Estimates, from a fitted model

Columns: ML-estimated electrical resistivity [μΩ cm]; ML-estimated ΔH_f [eV/atom]; ML-estimated Debye temperature [kelvin]; ML-estimated thermal conductivity [W/(m K)]
ZnPr₂Ge₂: 89 -0.8 309 8.4
Co₄Ga₁₈Sr₄Ba₁₃: 153 -0.41 184 1.42
CrAl₄Sm₂Ge₂: 83 -0.57 323 11.6
AgGeY: 97 -0.70 336 2.44
Ti₂NB₂: 21.7 -1.3 997 56
Mn₂B₃: 74 -0.38 812 32.0
Sm0.97Nd0.03In2Rh: 49.3 -0.71 219 16.5
AlGe₃ (P4/mbm): 31.2 -0.03 327 27.0